- In0.375Ga0.625P/GaAs0.4375Sb0.5625 on InP(001): ML-HSE06+SOC (remark: this method failed a lab check) ΔE_c (GaAs0.4375Sb0.5625 relative to In0.375Ga0.625P) 0.01 eV
- orthorhombic TiNiCu2 in Pmmn, orthorhombic: ML-DFT (r2SCAN) predicted bandgap energy 0.00 eV
- trigonal Co2W in P3, trigonal, (0001) surface: ML-DFT (r2SCAN) E_vac − E_F 4.83 eV
- Ba0.5Pb0.5ZrO3/BaZrO3 on KTaO3(001): an ML model of a dielectric-dependent hybrid+SOC (remark: this method failed a lab check) ΔE_v (Ba0.5Pb0.5ZrO3 relative to BaZrO3) 1.02 eV